Output of a DFT surrogate for possibly hypothetical materials.

[ML-r2SCAN and HSE06] Cu2As2S7 (space group C2/c, No. 15): electronic part of the relative permittivity (ε_el) = 6.33
[ML-r²SCAN] Ca3MgPd4F24 (space group Amm2, No. 38): electronic part of the relative permittivity (ε_el) = 2.65
[ML-HSE06] KNiCoF6 (space group P312, No. 149): electronic part of the relative permittivity (ε_el) = 2.13
[ML-HSE06] BaLaAl3S7 (space group Cmm2): electronic part of the relative permittivity (ε_el) = 4.62
[ML-r2SCAN0] SmHo2Ta3O12 (space group P2_12_12_1, No. 19): electronic part of the relative permittivity (ε_el) = 3.96
[ML-r²SCAN] ordered MgTe0.25S0.75 (space group P-43m, No. 215): electronic contribution to the dielectric constant from r2SCAN = 4.16
[ML-HSE06] Sr3Ti5O12 (space group C2/c, No. 15): electronic part of the relative permittivity (ε_el) = 4.75
[ML-HSE06] NiU3O10 (space group P-1, No. 2): electronic part of the relative permittivity (ε_el) = 4.54